Machine-learning estimates, not calculations

[ML-estimated HSE] alpha-quartz GeO2 (space group P3121, No. 152), Zn_Ge–Hf_Ge center (remark: shallow levels aren't counted): (0/+1) CTL above the VBM = 0.66 eV